Properties predicted by machine learning for materials that may not exist (not calculations):

| crystal | symmetry | case | method | remark | result |
|---|---|---|---|---|---|
| a-La0.75Nb0.17Hf0.08O1.71 | - | - | ML-r2SCAN+rVV10 | a learned potential made the glass | dens. 6.3 g/cm3 |
| NbAlPtO6 | P2/m, monoclinic | - | ML-HSE | - | predicted bandgap energy 2.4 eV |
| HfO2/CoNb interface, with 2 interfacial O atoms per nm² | - | - | ML-r²SCAN | a learned potential made the glass | work of separation W_sep without relaxation 3.3 J/m^2 |
| Al2SiO5 | Pnma | Fe on Al's site | ML-r2SCAN with HSE06 band edges | further charges may be stable | (+/0) donor level above the valence band 1.2 eV |
| AlP0.9375Sb0.0625/Al0.125Ga0.875As on In0.1875Ga0.8125As(001) | - | - | ML-HSE06 + SOC | this method failed a lab check | VBO (AlP0.9375Sb0.0625 − Al0.125Ga0.875As) -0.6 eV |
| PbHf0.75Ti0.25O3/BaSn0.25Ti0.75O3 heterojunction, coherently strained to (001)-oriented PbSn0.5Ti0.5O3 | - | - | an ML model of a dielectric-dependent hybrid + SOC | this method failed a lab check | VBO (PbHf0.75Ti0.25O3 − BaSn0.25Ti0.75O3) 0.9 eV |
| stillwellite-(Ce) (CeSiBO5) | - | (01-12) surface plane, from the bulk band edges | ML-r²SCAN | - | ionization energy 5.1 eV |
| In5Ba2O3 | P-4m2, tetragonal | - | ML-r²SCAN | - | Drude plasma frequency 3.3 eV |
| GaTc2GeSi2 | C2, monoclinic | - | ML-HSEsol | - | predicted bandgap energy 0.7 eV |
| 2L-Mg2Ga2Se5 | - | - | ML-r2SCAN+rVV10 | this method failed a lab check | work of adhesion 0.25 J/m^2 |
| LuSrSiH(11-20) slab | P3m1, trigonal | - | ML-r²SCAN | - | ionization energy 3.3 eV |
| CrCdZn2S4(110) slab | Pmn21, orthorhombic | from the bulk band edges | ML-HSE | - | ionization energy 5.7 eV |